According to ML-r²SCAN, SnY3Zn2 (P-3c1) has a crystallographic density Dx of 5.95 g/cc. At the ML-r²SCAN level, Sm3Sc5B12C16 (C2/m) shows an ε2^inter(1.5 eV) of 8.3. According to ML-r²SCAN, Ni4PdPt3 (P63/m) has a minimum unscreened plasma frequency of 4.54 eV. At the ML-r²SCAN level, YRh5Sb2 (Immm) shows an imaginary part of the dielectric function at 633 nm of 24.0. At the ML-r²SCAN level, TiZnCoAl (C2/m) shows a lowest principal unscreened plasma frequency of 1.47 eV. At the ML-r²SCAN level, BaCo10As6 (Pnma) shows an average speed of sound of 3.21 km/s. According to ML-r²SCAN and r²SCAN+rVV10, AlBr2 (Pnna) has a linear birefringence of 0.076. At the ML-r²SCAN+U level, Ba2NiF6 (Cmce) shows a d ln μ/d ln V of the magnetic moment μ of -0.01. According to ML-r²SCAN, AlTa4Ru5 (P4/mmm) has an E_coh of 7.16 eV/atom. At the ML-r²SCAN level, V24Si8C3N (C2/m) shows an ε2^inter(1.25 eV) of 38.4. At the ML-r²SCAN+U level, K3U2ZrO9 (P3m1) shows an estimated Eg^dir of 1.81 eV. At the ML-r²SCAN+rVV10 shifted to the HSE06 gap level, KTl2NbS4 (Pmn21) shows an estimated absorption onset relative to the band gap of 0.210 eV.